intermetallic PtCa2Ir2 (P-4m2); ML-r2SCAN; L* value: 74
intermetallic Mg7Al10 (R-3m); ML-r2SCAN; L* value: 93
intermetallic Pt5PdFe (P4/mmm); ML-r2SCAN; L* value: 87
intermetallic Ga6MnRh2 (C2/m); ML-r2SCAN; L* value: 80
Hf2Ag5SnHg2Ir12 (I4mm); ML-r2SCAN; L* value: 82
intermetallic Ba3Co2Ni15 (P6_3/mmc); ML-r2SCAN; L* value: 81
intermetallic Ba3Pd2Zn2 (Cmmm); ML-r2SCAN; L* value: 76
Hf6U2V5Cr2C4 (Cmmm); ML-r2SCAN; L* value: 78
LaHo4Ga12FeAg2 (Im-3m); ML-r2SCAN; L* value: 82
intermetallic La3BaAu2 (Immm); ML-r2SCAN; L* value: 83
intermetallic Hf3PdFe12 (P4/mmm); ML-r2SCAN; L* value: 80
intermetallic Pd6ZnAl2 (C2/m); ML-r2SCAN; L* value: 82
intermetallic AlCr4GaBi2 (I4mm); ML-r2SCAN; L* value: 78
intermetallic SrIrAgAl2 (P4/nmm); ML-r2SCAN; L* value: 82
intermetallic Hf3Ni5 (P4/mmm); ML-r2SCAN; L* value: 73
ORh2Cu (P4/mmm); ML-r2SCAN; L* value: 82